Machine-learning estimates for possibly hypothetical materials.

With ML-r2SCAN+U, we obtain for InP3O9 [Cc] (at 300 K) a phonon thermal diffusivity Dph of 0.76 mm²/s.